Estimated by a model fitted to DFT

{"formula": "monoclinic HfO2", "case": "manganese–chromium defect pair (Mn_i–Cr_i)", "xc": "ML-HSE06 hybrid DFT", "binding energy of the complex (Cr_i⁺³ + Mn_i⁺⁴ ⇌ (Cr_i–Mn_i)⁺⁷, energy released on pairing) [eV]": -1.86}